Surrogate-model predictions

Task: estimate the ML-r2SCAN+U result for W3SeO12 in P1.
Answer: static dielectric constant 54.9